Estimated by a model fitted to DFT

crystal, symmetry, case, functional, result
TiO2, P42/mnm, "As in interstitial configuration with charge -1, rutile", ML-estimated r2SCAN, migration barrier 1.04 eV
Sc2O3, -, "interstitial F atoms with charge -1, bixbyite", ML-predicted r2SCAN, rate-limiting migration barrier 1.72 eV
ZrO2, P21/c, "Al migration by the vacancy mechanism, monoclinic, on Zr's site, paired with a vacancy of Zr, charge -5", ML-HSE06, kinetic barrier to long-range diffusion 2.28 eV
rutile SnO2, -, +3 state of interstitially diffusing Fe, estimated HSE06, migration barrier 0.74 eV
BeO, P63mc, "Hf migration by the interstitial mechanism, wurtzite, charge +4", estimated r2SCAN, migration barrier 2.8 eV
SiC, -, "diffusing Hf interstitials [+2], 4H", ML-predicted HSE06, migration energy 2.45 eV
zinc-blende ZnS, -, Cu interstitial in charge state 0, surrogate HSE06, long-range migration barrier 0.42 eV
Si, Fd-3m, "Nb on Si moving with a neighbouring V_Si in the +1 charge state, diamond-cubic", surrogate r2SCAN, migration barrier 1.91 eV
La2O3, P-3m1, "Ta_i in the +5 charge state, hexagonal", estimated r2SCAN, energy barrier for diffusion (excluding formation) 1.94 eV
SiO2, P3221, "Al on interstitial sites in charge state 0, α-quartz", ML-r2SCAN, migration barrier 1.23 eV
WS2, P63/mmc, "F_i with charge +1, bulk 2H", estimated HSE06, diffusion barrier 1.62 eV
germanium, -, Sb interstitial carrying total charge -1, surrogate HSE06, migration enthalpy 0.93 eV
CdTe, -, "substitutional Si on the Te sublattice diffusing with a Te vacancy in charge state -2, zinc-blende", surrogate HSE06, migration barrier 1.79 eV
In2O3, Ia-3, "0 state of mobile interstitial C, bixbyite", ML-r2SCAN, migration barrier 2.22 eV
litharge-type SnO, -, interstitially diffusing Nb carrying total charge +1, surrogate r2SCAN, migration barrier 1.15 eV
Si2N2O, -, "Zn_int(+1), orthorhombic", ML-estimated r2SCAN, migration enthalpy 0.46 eV